# Surrogate-model predictions for known or invented materials (not simulated directly)

Crystal  Method  Remark  CBO (second layer − the first layer) [eV]
Sr0.5Ca0.5Zr0.5Ti0.5O3/BaxSr1−xTiO3 (x = 0.5) heterostructure on a (001) YScO3 substrate  an ML model of a dielectric-dependent hybrid + spin-orbit coupling  this method failed a lab check  -0.8